Estimated by a model fitted to DFT

At the estimated r²SCAN+rVV10 level, Mg2Sn(111) with a SnWO4(010) overlayer shows a separation work of 0.8 J/m^2.
According to estimated r²SCAN+rVV10, RbYS2(11-20) with a Be(0001) overlayer (remark: this method failed a lab check: work of separation) has a separation work of 0.7 J/m^2.
At the estimated r²SCAN+rVV10 level, orthorhombic CsPbBr3(010) with a Co2MnSi(110) overlayer (remark: this method failed a lab check: work of separation) shows a separation work of 0.9 J/m^2.
At the estimated r²SCAN+rVV10 level, Ti3O(0001) with a Ru(10-11) overlayer shows a separation work of 6.4 J/m^2.
According to estimated r²SCAN+rVV10, Gd3NbO7(010) with a MoO3(100) overlayer has a separation work of 1.4 J/m^2.
At the estimated r²SCAN+rVV10 level, TiSi2(111) (Fddd) with a PdGa(100) overlayer shows a separation work of 2 J/m^2.
At the estimated r²SCAN+rVV10 level, P63/mmc Ru(10-10) on I4/mmm Pt2Si(112) shows a separation work of 4.8 J/m^2.
According to estimated r²SCAN+rVV10, Ca(001) on Ta2O5(100) (B-type pentoxide structure) (remark: this method failed a lab check: a work of adhesion's change between two substrates) has an ideal work of separation (W_sep) of 1.7 J/m^2.
At the estimated r²SCAN+rVV10 level, KErTe2(10-14) with an YPt3(100) overlayer (remark: this method failed a lab check: work of separation) shows a separation work of 1.7 J/m^2.
At the estimated r²SCAN+rVV10 level, P-3m1 MgBe2N2(10-11) on R-3m Sr2NBr(0001) shows a separation work of 0.3 J/m^2.
According to estimated r²SCAN+rVV10, NiSi(111) (MnP type) covered by Rh(111) (remark: this method has passed no lab check, and failed one on pairs that react) has an ideal work of separation (W_sep) of 4.7 J/m^2.
At the estimated r²SCAN+rVV10 level, BaO(110) (rock salt type) covered by Au(111) (remark: this method failed a lab check: a work of adhesion's change between two substrates) shows an ideal work of separation (W_sep) of 0.9 J/m^2.
According to estimated r²SCAN+rVV10, Ti5Si3(10-10) with a Ru7B3(11-20) overlayer has a separation work of 5.7 J/m^2.
At the estimated r²SCAN+rVV10 level, Be(0001) with a Ru5Si3(110) overlayer shows a separation work of 4.2 J/m^2.
According to estimated r²SCAN+rVV10, ZrSiO4(110) with an In(001) overlayer (remark: this method failed a lab check: work of separation) has a separation work of 0.4 J/m^2.
According to estimated r²SCAN+rVV10, Pb3O4(110) with a Nd2O2S(0001) overlayer has a separation work of 0.7 J/m^2.
According to estimated r²SCAN+rVV10, P213 RhSi(100) on I41/amd ScVO4(110) (remark: this method failed a lab check: work of separation) has a separation work of 0.8 J/m^2.
At the estimated r²SCAN+rVV10 level, Pnma Sb2Se3(100) on I-42d CdSnAs2(100) shows a separation work of 0.4 J/m^2.
According to estimated r²SCAN+rVV10, Ag2O(110) with an IrSb3(110) overlayer has a separation work of 1.7 J/m^2.
At the estimated r²SCAN+rVV10 level, TlInS2(0001) with a CaF2(111) overlayer shows a separation work of 0.2 J/m^2.
According to estimated r²SCAN+rVV10, ZnCr2O4(110) with an In(101) overlayer (remark: this method failed a lab check: work of separation) has a separation work of 1.3 J/m^2.
According to estimated r²SCAN+rVV10, Fd-3m PrMg2(100) on P42/mnm MgH2(110) (remark: this method failed a lab check: work of separation) has a separation work of 1.3 J/m^2.
According to estimated r²SCAN+rVV10, FeNi(100) with a Ni3Si(111) overlayer has a separation work of 4 J/m^2.
At the estimated r²SCAN+rVV10 level, Ir(110) with a Ni3Si(110) overlayer shows a separation work of 5.7 J/m^2.